1. K$_{4}$NaLiV$_{2}$O$_{8}$ (space group P2$_{1}$, No. 4): ML-r2SCAN meta-GGA m$_{e}$* 13.8 m_0